# Approximate values from a learned model for possibly hypothetical materials

amorphous La$_{0.23}$Se$_{0.55}$S$_{0.22}$
functional: ML-r2SCAN+rVV10
remark: a learned potential made the glass
volumetric mass density: 5.05 g/cm³

LiYF$_4$(101)–TiAl(101) interface
functional: ML-r2SCAN+rVV10
remark: this method failed a lab check
interface separation energy: 0.66 J/m^2

amorphous SiO2/HfO2 with an oxide layer of 75% Mg and 25% Pr
functional: ML-DFT-r2SCAN
remark: a learned potential made the glass; this method failed a lab check; the HfO2 is largely crystalline
shift in threshold voltage: -0.435 V

single-layer PtSe$_2$ in contact with TaSe$_2$
functional: ML-r2SCAN+rVV10
work of separation without relaxation: 0.30 J/m^2

Y7HfS4N4 [Cmmm]
functional: ML-DFT-r2SCAN
shear elastic modulus: 88 GPa

Cs$_2$Ta$_2$W$_9$S$_{22}$ [No. 38], tantalum–tungsten anti-site defect pair, charge: 0
functional: ML-DFT-r2SCAN
swap energy ΔE$_{swap}$ for two nearby atoms: 0.08 eV

Zn3Ga4AsN3O6 [P-1]
functional: ML-DFT-r2SCAN
total (electronic + ionic) dielectric constant: 9.3

Mg$_{14}$CuSn [No. 187]
functional: ML-DFT-r2SCAN
bulk elastic modulus: 44.1 GPa

a-P$_2$Ti$_2$O$_9$–single-layer MoS$_2$ interface
functional: ML-r2SCAN with hybrid band edges
remark: a learned potential made the glass; this method failed a lab check
conduction band offset ΔE$_c$ (positive if lower in MoS$_2$): 0.70 eV

Ta$_6$Cr$_5$Ru [No. 71]
functional: ML-DFT-r2SCAN
shear elastic modulus: 88 GPa

Zr$_6$NiAl$_2$H$_{10}$ [No. 190]
functional: ML-DFT-r2SCAN
bulk elastic modulus: 133 GPa

Ga$_2$AsSb(001)–WIr$_3$ interface
functional: ML-DFT-r2SCAN
γ$_{int}$: 1.15 J/m^2

single-layer PtS$_2$ in contact with Ti(11$\bar{2}$0)
functional: ML-r2SCAN+rVV10 with HSE06 band edges
remark: this method failed a lab check
E$_c$ − E$_F$ at the interface: 2.01 eV

4H-SiC(0001)–Zr$_2$Pd interface
functional: ML-r2SCAN with HSE06 band edges
remark: this method failed a lab check
E$_c$ − E$_F$ at the interface: 1.12 eV

amorphous Ti$_{0.82}$Ta$_{0.18}$O$_{2.09}$
functional: ML-r2SCAN with HSE06's shift
remark: a learned potential made the glass; this method failed a lab check
predicted Tauc bandgap E$_g$: 4.07 eV

Sc$_2$SeS$_2$ [No. 71], N on the Se site
functional: ML-DFT-HSE06
remark: further charges may be stable
(0/1-) level relative to the valence band maximum: 0.25 eV

amorphous P74Ga26 oxide
functional: ML-DFT-r2SCAN
remark: a learned potential made the glass
static dielectric constant: 5.26

amorphous Al55Y30Si15 oxide
functional: ML-DFT-r2SCAN
remark: a learned potential made the glass
predicted energy gap including band tails: 4.38 eV

Mg$_3$In$_4$O$_9$ [No. 38]
functional: ML-GW (G0W0@r2SCAN)
predicted E$_{gap}$: 3.66 eV

MoNi3Pd3 [P63/m]
functional: ML-DFT-r2SCAN
formation enthalpy: -0.02 eV per atom

BiRhTeO$_6$(0001) slab [No. 163], from the bulk band edges
functional: ML-r2SCAN+rVV10
ionization potential: 4.67 eV

TiAl(101) on SrO(001) (rock salt structure)
functional: ML-r2SCAN+rVV10 with HSE06 band edges
E$_c$ − E$_F$ at the interface: 1.02 eV

Co2NaAs3O10 [P-1, no. 2]
functional: ML-r2SCAN+U
predicted E$_{gap}$: 2.75 eV

MnGe$_2$AsO$_8$ [No. 11]
functional: ML-r2SCAN+U
remark: without LO-TO splitting
highest phonon wavenumber at q = 0 (without LO–TO splitting): 867 cm-1